NiK2I4; ML-estimated volume per atom; 38.8 Å³
Ba0.9Eu0.1; ML-estimated volume per atom; 61.7 Å³
Ca2FeCl6; ML-estimated volume per atom; 24.3 Å³
TeP2Pb2O10; ML-estimated volume per atom; 13.69 Å³